Machine-learning estimates for known or invented materials (not simulated directly):

At the ML-DFT-HSE06 level, triclinic Na18Ti3SnGe2Se8S16 [P-1, triclinic] shows an electronic polarisability of 74 Å³ per formula unit.

At the ML-r2SCAN+rVV10 level, aluminum(111) on a zirconia(110) (polar orthorhombic hafnia type) substrate shows a spacing of 2.02 Å.